Estimates for ideal, clean interfaces

Calculations on P63/mcm Hf5Si3(10-10)/Fm-3m CaS(100) with ML-r²SCAN+rVV10 (remark: this method failed a lab check: work of separation) yield a work of interfacial separation of 1.4 J/m².
With ML-r²SCAN+rVV10, we obtain for Immm CsS(011)/Ibam Ba2ZnAs2(010) a work of interfacial separation of 0.4 J/m².
Calculations on P42/mnm RuO2(110)/P-3m1 SnS2(0001) with ML-r²SCAN+rVV10 (remark: this method failed a lab check: work of separation) yield a work of interfacial separation of 0.3 J/m².
Calculations on Li(110) deposited on WB(110) with ML-r²SCAN+rVV10 (remark: this method has passed no lab check, and failed one on pairs that react) yield a work of separation (WoS) of 2.5 J/m².
With ML-r²SCAN+rVV10, we obtain for P42/mcm AgTaF6(001)/Fm-3m KCl(100) a work of interfacial separation of 0.5 J/m².
Calculations on P4/mcc NbTe4(100)/I4/m Ti4O5(001) with ML-r²SCAN+rVV10 yield a work of interfacial separation of 1.1 J/m².
With ML-r²SCAN+rVV10, we obtain for Pnnm Pd2B(101)/R-3m NaHF2(01-12) (remark: this method failed a lab check: work of separation) a work of interfacial separation of 0.4 J/m².
Calculations on P63/mmc Be(0001)/R-3m RbTmS2(10-14) with ML-r²SCAN+rVV10 (remark: this method failed a lab check: work of separation) yield a work of interfacial separation of 0.9 J/m².
Calculations on Fm-3m Pb(100)/Fd-3m YNi2(100) with ML-r²SCAN+rVV10 yield a work of interfacial separation of 2.2 J/m².
Calculations on Fm-3m NaI(100)/I-43m Ca4Al6O13(100) with ML-r²SCAN+rVV10 yield a work of interfacial separation of 0.6 J/m².
With ML-r²SCAN+rVV10, we obtain for Pm-3m NbIr3(111)/P4/mbm Nb3Si2(110) a work of interfacial separation of 5.1 J/m².
With ML-r²SCAN+rVV10, we obtain for I4/mcm CuAl2(211)/C2/m Pt3Si(11-1) a work of interfacial separation of 3.6 J/m².